Estimated by a model fitted to DFT

cubic boron arsenide, Sn$_{\mathrm{B}}$-Mo$_{\mathrm{B}}$ by ML-HSE06 hybrid DFT => binding energy (energy released on pairing) for (Mo$_{\mathrm{B}}$–Sn$_{\mathrm{B}}$)$^{•}$ formed from Mo$_{\mathrm{B}}^{×}$ + Sn$_{\mathrm{B}}^{•}$ 0.04 eV
fcc aluminum in Fm$\bar{3}$m, migration of the Cu$_{\mathrm{Al}}$–V$_{\mathrm{Al}}$ pair by ML-predicted r2SCAN meta-GGA => migration barrier 0.8 eV